{"compound": "Zr₈ZnC₄", "space_group": "R3̄m, #166", "method": "ML-r2SCAN meta-GGA", "hydrostatic bulk modulus [GPa]": 130}
{"compound": "Y₂Ir₅B₄", "space_group": "Fmmm, #69", "method": "ML-r2SCAN meta-GGA", "hydrostatic bulk modulus [GPa]": 232}
{"compound": "neodymium niobate", "space_group": "P2₁/c, #14", "method": "ML-r2SCAN meta-GGA", "hydrostatic bulk modulus [GPa]": 137}
{"compound": "Y₃Fe₇Pd₂", "space_group": "R3̄m, #166", "method": "ML-r2SCAN meta-GGA", "hydrostatic bulk modulus [GPa]": 112}
{"compound": "La₅RbTe₈", "space_group": "I4̄, #82", "method": "ML-r²SCAN+rVV10", "hydrostatic bulk modulus [GPa]": 47}
{"compound": "BaZn₂N₂", "space_group": "P3̄m1, #164", "method": "ML-r2SCAN meta-GGA", "hydrostatic bulk modulus [GPa]": 113}
{"compound": "Ca3Sb2Te2O4", "space_group": "P21", "method": "ML-r²SCAN+rVV10", "hydrostatic bulk modulus [GPa]": 37}
{"compound": "BaRuPdSi₂", "space_group": "I4̄m2, #119", "method": "ML-r2SCAN meta-GGA", "hydrostatic bulk modulus [GPa]": 63}